Rough figures, taken from calculations and perturbed at random

Compound & Case & Method & Remark & Result \\
\hline
wurtzite AlN & first-neighbour pair formed by substitutional Ca on the Al site and Ca substituting for Al & approximate HSE06 & - & binding energy of the complex formed via Ca_Al(0) + Ca_Al(0) → Ca_Al–Ca_Al(0) 0.22 eV \\
monoclinic HfO2 & 1NN complex of N at a site normally held by O with the Ca-on-Hf substitution & approximate HSE06 & the host may rearrange around Ca_Hf–N_O(+4); Ca_Hf–N_O(+4) may not be converged; the host may rearrange around Ca_Hf(0) & binding energy of the complex formed via Ca_Hf(0) + N_O(+4) → Ca_Hf–N_O(+4) 1.72 eV \\
wurtzite GaN & nearest-neighbour pair of the Zn-on-Ga substitution and an interstitial Be atom & approximate HSE06 & - & equilibrium binding energy at the conduction band's bottom 1.68 eV \\
4H-SiC & substitutional titanium on the silicon sublattice paired with a missing silicon atom & approximate HSE06 & Ti_Si–v_Si(0) can rearrange into a lower defect; Ti_Si–v_Si can rearrange into a lower defect; v_Si can rearrange into a lower defect & fixed-charge binding energy (q = 0) -0.09 eV \\